Surrogate-model predictions

Within ML-estimated r2SCAN+rVV10, the L12 NbIr3(111)/rhombohedral InSe(0001) interface (remark: this method failed a lab check: work of separation) is found to have a work of separation of 1.1 J/m².
Within ML-estimated r2SCAN+rVV10, the cubic Fe(111)/L12 Ni3Si(110) interface is found to have a work of separation of 5.2 J/m².
Within ML-estimated r2SCAN+rVV10, the Ca(111)/SiC(10−10) (4H structure) interface (remark: this method failed its lab check) is found to have a work of separation of 2.8 J/m².
Within ML-estimated r2SCAN+rVV10, the tetragonal Ba2CaWO6(001)/rhombohedral CuRhO2(10-11) interface is found to have a work of separation of 1.2 J/m².
Within ML-estimated r2SCAN+rVV10, R-3m KPrO2(10-14) on I41/a SrZnF4(112) is found to have a work of separation of 1 J/m².
Within ML-estimated r2SCAN+rVV10, the cubic TbHg(111)/cubic ScS(100) interface is found to have a work of separation of 1.4 J/m².
Within ML-estimated r2SCAN+rVV10, Fm-3m NiSi2(110) on P63/mmc Dy(10-10) is found to have a work of separation of 3.5 J/m².
the cubic CdS(110)/rock-salt TbN(100) interface was studied in ML-estimated r2SCAN+rVV10, where its work of separation equals 0.8 J/m².
the cubic Nb3Al2C(100)/cubic LuPd(110) interface was studied in ML-estimated r2SCAN+rVV10, where its work of separation equals 3.1 J/m².
I4/mmm Bi2O2Se(103) on Fm-3m AgCl(110) was studied in ML-estimated r2SCAN+rVV10, where its work of separation equals 0.8 J/m².
Within ML-estimated r2SCAN+rVV10, the tetragonal Ta2B(001)/cubic TbHg(100) interface is found to have a work of separation of 3.5 J/m².
the Re(0001)/ZrO2(100) (polar orthorhombic hafnia structure) interface was studied in ML-estimated r2SCAN+rVV10 (remark: this method failed a lab check: a work of adhesion's change between two substrates), where its work of separation equals 1.8 J/m².